Approximate values from a learned model for real and hypothetical materials (not simulated directly)

Within ML-r²SCAN, Li₄Bi₂O₅ (space group #52) (at 300 K) is found to have a frequency at 50% cumulative lattice thermal conductivity of 35.3 cm-1. Within ML-r2SCAN+rVV10, SbAsO₃ (space group #14) (at 300 K) is found to have a frequency at 50% cumulative lattice thermal conductivity of 39.3 cm-1. Within ML-r2SCAN+U, VSb₂O₅ (space group #8) (at 300 K) is found to have a frequency at 50% cumulative lattice thermal conductivity of 43.1 cm-1. SiMgAlSb3 (space group Imm2) (at 300 K) was studied in ML-r2SCAN+rVV10, where its frequency at 50% cumulative lattice thermal conductivity equals 38.3 cm-1. Within ML-r²SCAN, SrTb₂O₄ (space group #62) (at 300 K) is found to have a frequency at 50% cumulative lattice thermal conductivity of 59.9 cm-1. ZnSiAg₂Se₂O₂ (space group #2) (at 300 K) was studied in ML-r²SCAN, where its frequency at 50% cumulative lattice thermal conductivity equals 35.3 cm-1. CsBe₂F₅ (space group #5) (at 300 K) was studied in ML-r²SCAN, where its frequency at 50% cumulative lattice thermal conductivity equals 111 cm-1. Within ML-r²SCAN, Sr₃LaRhO₆ (space group #167) (at 300 K) is found to have a frequency at 50% cumulative lattice thermal conductivity of 64.5 cm-1. Within ML-r²SCAN, LiVO₃ (space group #2) (at 300 K) is found to have a frequency at 50% cumulative lattice thermal conductivity of 61.8 cm-1. Within ML-r²SCAN, CuAl₂O(BO₃)₂ (space group #167) (at 300 K) is found to have a frequency at 50% cumulative lattice thermal conductivity of 102 cm-1. Within ML-r²SCAN, AgBaF₆ (space group #2) (at 300 K) is found to have a frequency at 50% cumulative lattice thermal conductivity of 48.7 cm-1. Ag₄TiO₄ (space group #15) (at 300 K) was studied in ML-r²SCAN, where its frequency at 50% cumulative lattice thermal conductivity equals 40.9 cm-1. Within ML-r2SCAN+U, MgPtF₆ (space group #148) (at 300 K) is found to have a frequency at 50% cumulative lattice thermal conductivity of 59.4 cm-1. Within ML-r2SCAN+U, CdSbAsO6 (space group P-31c) (at 300 K) is found to have a frequency at 50% cumulative lattice thermal conductivity of 72.4 cm-1. Within ML-r²SCAN, BaZnSe₂ (space group #122) (at 300 K) is found to have a frequency at 50% cumulative lattice thermal conductivity of 36.2 cm-1. CsBiO₂ (space group #15) (at 300 K) was studied in ML-r²SCAN, where its frequency at 50% cumulative lattice thermal conductivity equals 33.8 cm-1. Ba3Zn3(TeO6)(AsO4)2 (space group C2/c) (at 300 K) was studied in ML-r²SCAN, where its frequency at 50% cumulative lattice thermal conductivity equals 36.7 cm-1. Within ML-r2SCAN+rVV10, ZnGaInTeSe₃ (space group #1) (at 300 K) is found to have a frequency at 50% cumulative lattice thermal conductivity of 34.1 cm-1. Within ML-r²SCAN, Cs₃In₂F₉ (space group #65) (at 300 K) is found to have a frequency at 50% cumulative lattice thermal conductivity of 32.5 cm-1. Within ML-r²SCAN, Cd₃(PO₄)₂ (space group #15) (at 300 K) is found to have a frequency at 50% cumulative lattice thermal conductivity of 41.0 cm-1. Ca₃As₂ (space group #137) (at 300 K) was studied in ML-r²SCAN, where its frequency at 50% cumulative lattice thermal conductivity equals 45.6 cm-1. BaCaZnCdP₄ (space group #44) (at 300 K) was studied in ML-r2SCAN+rVV10, where its frequency at 50% cumulative lattice thermal conductivity equals 41.7 cm-1. Within ML-r²SCAN, YGaTeO₆ (space group #163) (at 300 K) is found to have a frequency at 50% cumulative lattice thermal conductivity of 73.2 cm-1. Within ML-r2SCAN+U+rVV10, Cs₃Ge₂Cl₉ (space group #194) (at 300 K) is found to have a frequency at 50% cumulative lattice thermal conductivity of 23.8 cm-1. Within ML-r2SCAN+U+rVV10, Rb₃Pb₂Cl₉ (space group #194) (at 300 K) is found to have a frequency at 50% cumulative lattice thermal conductivity of 23.1 cm-1. Within ML-r2SCAN+U, RhAl₃O₆ (space group #146) (at 300 K) is found to have a frequency at 50% cumulative lattice thermal conductivity of 119 cm-1. Within ML-r²SCAN, CaAg₂HfO₄ (space group #3) (at 300 K) is found to have a frequency at 50% cumulative lattice thermal conductivity of 59.1 cm-1. ZnBe₄Se₅ (space group #82) (at 300 K) was studied in ML-r2SCAN+rVV10, where its frequency at 50% cumulative lattice thermal conductivity equals 60.1 cm-1. Th2N2S (space group Immm) (at 300 K) was studied in ML-r²SCAN, where its frequency at 50% cumulative lattice thermal conductivity equals 61.4 cm-1. NaHgPO₄ (space group #63) (at 300 K) was studied in ML-r²SCAN, where its frequency at 50% cumulative lattice thermal conductivity equals 54.7 cm-1. Within ML-r²SCAN, LaSmDyO₄ (space group #62) (at 300 K) is found to have a frequency at 50% cumulative lattice thermal conductivity of 47.6 cm-1. Cu₄HfSe₄ (space group #121) (at 300 K) was studied in ML-r2SCAN+rVV10, where its frequency at 50% cumulative lattice thermal conductivity equals 29.5 cm-1.